Machine-learning estimates, not calculations

{"compound": "polar orthorhombic HfO2", "system": "As replacing an O atom next to a Nb_Hf substitution", "method": "surrogate HSE06", "fixed-charge binding energy for As_O(+3) + Nb_Hf(+1) → As_O–Nb_Hf(+4) [eV]": 0.15}
{"compound": "SiC", "system": "Li substituting Si and migrating via a Si vacancy, q = -1, 3C", "method": "ML-estimated HSE06", "migration barrier [eV]": 4.83}